Machine-learning estimates for real and hypothetical materials (not calculations):

Formula & Space group & Case & Method & Work function Φ [eV] \\
\hline
TaTc & P42/mmc & (101) surface & ML-DFT-r2SCAN & 4.24 \\
Sb3Pt4Si4 & Immm, no. 71 & (411) face & ML-DFT-r2SCAN & 4.70 \\
AgCo3Mn9Cs3 & P-3m1, no. 164 & (10-10) face & ML-DFT-PBEsol & 2.16 \\
AlFeCrC & P63mc, no. 186 & (10-10) face & ML-DFT-r2SCAN & 4.43 \\